A fitted model's guesses (not first-principles results):

ML-r²SCAN+rVV10 with HSE06 band edges run on MgSb2O6(101) contacted by MgAg(100) (remark: this method failed a lab check) finished: electron barrier height = -0.22 eV
ML-r²SCAN+rVV10 with HSE06 band edges run on Sr2NBr(10-14) contacted by Ag(111) (remark: this method failed a lab check) finished: electron barrier height = 1.62 eV
ML-r²SCAN+rVV10 with HSE06 band edges run on BP(110) contacted by Nb3Sn(111) (remark: this method failed a lab check) finished: electron barrier height = 1.16 eV
ML-r²SCAN+rVV10 with HSE06 band edges run on Li2PdO2(001) contacted by rock-salt NbN(100) (remark: this method failed a lab check) finished: electron barrier height = 0.90 eV
ML-r²SCAN+rVV10 with HSE06 band edges run on NdCuS2(001) contacted by Al(100) (remark: this method failed a lab check; 4f levels left out) finished: electron barrier height = 0.67 eV
ML-r²SCAN+rVV10 with HSE06 band edges run on BaO(100) contacted by hexagonal La(0001) (remark: this method failed a lab check) finished: electron barrier height = 0.01 eV
ML-r²SCAN+rVV10 with HSE06 band edges run on I4/mcm Ni2B(101) on F-43m GaN(110) (remark: this method failed a lab check) finished: electron barrier height = 1.05 eV
ML-r²SCAN+rVV10 with HSE06 band edges run on Cu2CdSiS4(010) contacted by Ta2N(10-10) (remark: this method failed a lab check) finished: electron barrier height = 1.02 eV
ML-r²SCAN+rVV10 with HSE06 band edges run on InP(110) contacted by FeNi(100) (remark: this method failed a lab check) finished: electron barrier height = 0.37 eV
ML-r²SCAN+rVV10 with HSE06 band edges run on I4/mmm Gd2BiO2(001) on R-3m AgScO2(0001) (remark: this method failed a lab check; 4f levels left out) finished: electron barrier height = 1.56 eV
ML-r²SCAN+rVV10 with HSE06 band edges run on BeO2H2(101) contacted by Ta(110) (remark: this method failed a lab check) finished: electron barrier height = 2.33 eV
ML-r²SCAN+rVV10 with HSE06 band edges run on Im-3m Cr(100) on Cc Cu2SiSe3(010) (remark: this method failed a lab check) finished: electron barrier height = 0.58 eV
ML-r²SCAN+rVV10 with HSE06 band edges run on InGaZnO4(11-20) contacted by Nb3Pt(110) (remark: this method failed a lab check) finished: electron barrier height = -0.10 eV
ML-r²SCAN+rVV10 with HSE06 band edges run on P4/mbm YB4(001) on F-43m AlP(110) (remark: this method failed a lab check) finished: electron barrier height = 0.75 eV
ML-r²SCAN+rVV10 with HSE06 band edges run on KNdS2(0001) contacted by LaZn(110) (remark: this method failed a lab check; 4f levels left out) finished: electron barrier height = 0.97 eV
ML-r²SCAN+rVV10 with HSE06 band edges run on Fm-3m TiN(100) on I41/a BaMoO4(001) (remark: this method failed a lab check) finished: electron barrier height = 0.50 eV
ML-r²SCAN+rVV10 with HSE06 band edges run on Cmcm TiSi2(001) on Pnma Ca2SiO4(100) (remark: this method failed a lab check) finished: electron barrier height = 2.38 eV
ML-r²SCAN+rVV10 with HSE06 band edges run on MgSb2O6(101) contacted by NiSi2(110) (remark: this method failed a lab check) finished: electron barrier height = 0.03 eV
ML-r²SCAN+rVV10 with HSE06 band edges run on BaO2H2(001) contacted by Pd4S(001) (remark: this method failed a lab check) finished: electron barrier height = 3.20 eV
ML-r²SCAN+rVV10 with HSE06 band edges run on P63/mmc Mo2GaC(0001) on R-3m NaTmS2(10-14) (remark: this method failed a lab check; 4f levels left out) finished: electron barrier height = 0.44 eV
ML-r²SCAN+rVV10 with HSE06 band edges run on SrSe(100) contacted by Al(111) (remark: this method failed a lab check) finished: electron barrier height = 0.98 eV
ML-r²SCAN+rVV10 with HSE06 band edges run on Zn2SnO4(010) [spinel (110)] contacted by Nb(110) (remark: this method failed a lab check) finished: electron barrier height = -0.13 eV
ML-r²SCAN+rVV10 with HSE06 band edges run on Cu3NbS4(110) contacted by PtCoO2(0001) (remark: this method failed a lab check) finished: electron barrier height = 0.93 eV
ML-r²SCAN+rVV10 with HSE06 band edges run on InGaP2(100) [zincblende (110)] contacted by NiSi(011) (remark: this method failed a lab check) finished: electron barrier height = 0.94 eV